Estimated by a model fitted to DFT

With ML-r2SCAN+rVV10, we obtain for orthorhombic Gd$_{3}$NbO$_{7}$(100) deposited on orthorhombic Ca$_{2}$Si(011) an interface separation energy of 1.95 J/m2. Calculations on cubic ScAl$_{3}$(100) deposited on cubic SmRh(110) with ML-r2SCAN+rVV10 yield an interface separation energy of 2.88 J/m2. Calculations on cubic PdCu$_{3}$(100) deposited on cubic ZnGa$_{2}$O$_{4}$(100) with ML-r2SCAN+rVV10 (remark: this method failed a lab check: work of separation) yield an interface separation energy of 1.89 J/m2. Calculations on the SrF$_{2}$(110)–Sr(111) interface with ML-r2SCAN+rVV10 (remark: this method failed a lab check: a work of adhesion's change between two substrates) yield a work of interfacial separation per unit area of 0.52 J/m2.